Task: estimate the ML-hybrid DFT (HSE06) result for CaMnO₆Sn₂ (P4₂mc).
Answer: high-frequency dielectric constant ε_∞ 3.9

Q: What does an ML model of the study of adsorption in HSE06 (starting from r2SCAN's structures) give for an AlCo₄Mn₃(1 0 0) slab (I4/mmm)?
A: The oxygen adsorption energy calculated with the HSE06 hybrid functional is -1.1 eV.

Q: What does ML-DFT (r2SCAN) give for CrIn₃₁O₃₂ (I4mm)?
A: The hole effective mass is 9 m₀.

Task: estimate the ML-DFT (r2SCAN) result for Gd₂O₄SiTe (Pbcm).
Answer: hole effective mass 0.9 m₀

Task: estimate the ML-DFT (r2SCAN) result for FeNi₂Sb₆ (P4₂/mnm).
Answer: estimated E_gap 0.0 eV

Q: What does ML-DFT (r2SCAN) give for La2RhPd3P4 (P-4m2)?
A: The incompressibility is 135 GPa.

Q: What does ML-r2SCAN+rVV10 give for C₄H₄N₄O₈ (P3̄m1)?
A: The estimated E_gap is 3.5 eV.

Q: What does ML-DFT (r2SCAN) give for B₂O₆Pb₃ (P1̄)?
A: The E_form is -1.9 eV per atom.

Q: What does ML-DFT (r2SCAN) give for a WIr contact on AlGaSb₂(110)?
A: The specific interfacial energy is 0.8 J/m2.

Task: estimate the ML-DFT (r2SCAN) result for Ga₅NiRuZn (I4mm).
Answer: E_form -0.2 eV per atom

Q: What does ML-DFT (r2SCAN) give for a NiTi gate electrode on a-HfO₂, interfacial oxygen 4.5 nm⁻² (remark: a learned potential made the glass)?
A: The unrelaxed W_sep is 3.8 J/m2.

Q: What does an ML model of a dielectric-dependent hybrid + spin-orbit coupling give for the junction between La₀.₅Bi₀.₅AlO₃ and SrGeO₃ grown on LSAT(001) (remark: this method failed a lab check)?
A: The valence band step from the second layer to the first layer is 0.2 eV.